Estimates from a network trained on simulations for real and hypothetical materials (not first-principles results).

When Na3Ni2SbO6 (P3) is calculated with ML-r2SCAN+U, the logarithmic volume derivative of the magnetic moment is 0.01.
When CoPd2Pt (P4/mmm) is calculated with ML-DFT (r2SCAN), the logarithmic volume derivative of the magnetic moment is 0.28.